{"formula": "corundum-structured Ga2O3 (11−20) with a Zn (0001) overlayer", "xc": "ML-r2SCAN+rVV10", "remark": "this method failed a lab check", "work of separation (WoS) [J/m2]": 0.61}
{"formula": "LaZnTeO6", "sg": "C2", "xc": "ML-r2SCAN+U", "remark": "without LO-TO splitting", "highest optical phonon frequency at Γ [cm-1]": 712}
{"formula": "Fe6Al2C (110) surface", "sg": "Fm-3m", "xc": "an ML model of the study of adsorption in HSE06 (starting from r2SCAN's structures)", "HSE06 adsorption energy of H [eV]": -0.78}
{"formula": "melt-quenched amorphous Hf0.65Si0.18Y0.17O1.915", "xc": "ML-DFT (r2SCAN)", "remark": "a learned potential made the glass", "total dielectric constant (electronic + ionic)": 15.8}
{"formula": "Al2GeO", "sg": "I-42d", "xc": "ML-GW (G₀W₀@r2SCAN)", "predicted energy gap [eV]": 0.57}
{"formula": "La2AuAl2", "sg": "C2/m", "xc": "ML-DFT (r2SCAN)", "ωp [eV]": 2.37}
{"formula": "ZnS0.25Se0.5Te0.25/ZnSe on GaAs(001)", "xc": "ML-HSE06+SOC", "remark": "this method failed a lab check", "ΔEv (first layer relative to the second layer) [eV]": 0.37}
{"formula": "YPd6Ga6", "sg": "Immm", "xc": "ML-DFT (r2SCAN)", "ωp [eV]": 3.99}
{"formula": "La4TaSiRu2", "sg": "Pm", "xc": "ML-DFT (r2SCAN)", "ΔEf [eV per atom]": -0.38}
{"formula": "Hf2Pd2AlSb", "sg": "I-42d", "case": "Sb-site C (C(Sb)), growth conditions giving the lowest defect formation energy", "xc": "ML-r2SCAN with HSE06 band edges", "remark": "further charges may be stable", "E_form (EF at midgap) [eV]": 5.85}
{"formula": "Fm-3m ScSe(100) on P2/c Lu2WO6(001)", "xc": "ML-r2SCAN+rVV10 with HSE06 band edges", "remark": "this method failed a lab check", "n-type Schottky barrier [eV]": 0.51}
{"formula": "Li2ScSbSe4", "sg": "P2/m", "xc": "ML-hybrid DFT (HSE06)", "predicted energy gap [eV]": 1.51}
{"formula": "RbSnCl3 (rubidium tin trichloride)", "sg": "P21/c", "xc": "ML-r2SCAN+rVV10", "remark": "without LO-TO splitting", "highest optical phonon frequency at Γ [cm-1]": 277}
{"formula": "ScMn4Cd", "sg": "F-43m", "xc": "ML-DFT (r2SCAN)", "modulus of rigidity (G) [GPa]": 51}
{"formula": "melt-quenched amorphous Zr0.91Si0.09O2", "xc": "ML-r2SCAN+rVV10", "remark": "a learned potential made the glass", "Young's modulus E [GPa]": 134}
{"formula": "SrCl2 (110) with a Cr (110) overlayer", "xc": "ML-r2SCAN+rVV10 with HSE06 band edges", "remark": "this method failed a lab check", "n-type Schottky barrier [eV]": 1.61}
{"formula": "Cs5ClF4", "sg": "C2/m", "xc": "ML-hybrid DFT (HSE06)", "predicted energy gap [eV]": 6.47}
{"formula": "CuPd(110) on W5Si3(101) (W5Si3 structure)", "xc": "ML-r2SCAN+rVV10", "remark": "this method failed a lab check", "work of separation (WoS) [J/m2]": 3.94}
{"formula": "InNi2Po2BiAu", "sg": "P3", "case": "(2-1-11) surface", "xc": "ML-r2SCAN+rVV10", "electron work function [eV]": 4.36}
{"formula": "MgTi2AsC", "sg": "P-3m1", "xc": "ML-DFT (r2SCAN)", "ωp [eV]": 3.20}
{"formula": "Rb14BaTa9F54 (210) surface", "sg": "P4332", "case": "from the bulk band edges", "xc": "ML-hybrid DFT (HSE06)", "ionisation energy [eV]": 3.70}
{"formula": "Rb2SrV3F12", "sg": "P-1", "xc": "ML-r2SCAN+U", "bulk modulus K [GPa]": 42.0}
{"formula": "BaSrLaNbO6", "sg": "P222", "xc": "ML-DFT (r2SCAN)", "effective mass (holes) [m_e]": 4.3}
{"formula": "InSe (0001) (P63/mmc) on YF3 (101)", "xc": "ML-r2SCAN+rVV10", "remark": "this method failed a lab check", "work of interfacial separation [J/m2]": 0.24}
{"formula": "Sr2BiAlS5", "sg": "Cmc21", "xc": "ML-r2SCAN+rVV10", "remark": "without LO-TO splitting", "highest optical phonon frequency at Γ [cm-1]": 504}
{"formula": "Ca2Y2HfCO2N2", "sg": "R3m", "xc": "ML-r2SCAN, quasi-harmonic to first order", "direction-averaged linear expansion coefficient αL(300 K) computed with the r2SCAN functional [ppm/K]": 9.0}
{"formula": "In2Al3P3S3 (110) surface", "sg": "Pmm2", "xc": "ML-DFT (r2SCAN)", "ionisation energy [eV]": 6.16}
{"formula": "YCuSe2", "sg": "C2/m", "case": "Y-site Zr (Zr(Y))", "xc": "ML-DD-RSH-CAM", "remark": "further charges may be stable", "(0/+) thermodynamic transition level above the valence band edge [eV]": 1.49}
{"formula": "Ti2O (0001) on PbSe (111)", "xc": "ML-r2SCAN+rVV10", "remark": "this method failed a lab check", "work of interfacial separation [J/m2]": 2.62}
{"formula": "Y(0001) on LiYF4(112) (scheelite structure)", "xc": "ML-r2SCAN+rVV10 with HSE06 band edges", "n-type Schottky barrier [eV]": 2.58}
{"formula": "Gd5YLu5As4P4S", "sg": "P2/m", "xc": "ML-r2SCAN+rVV10", "modulus of rigidity (G) [GPa]": 62}
{"formula": "Y2Lu4S9", "sg": "P-4m2", "xc": "ML-r2SCAN+rVV10", "average electron effective mass [m_e]": 0.42}